Estimates from a network trained on simulations for possibly hypothetical materials (not simulated directly).

According to ML-HSE06 on a learned potential's paths, zinc vacancy (V_Zn) diffusion in Al₄Ga₂Zn₃Se₁₂ (C2) (ion charge: 1, path: the easiest) has an activation barrier for hopping of 1.02 eV.

At the ML-DFT-r2SCAN level, the Bi_Zr–Zr_Bi double antisite in Zr₄H₂BiP (P-6m2) (charge: 0) shows a total energy change on exchanging the positions of two nearby atoms of 4.83 eV.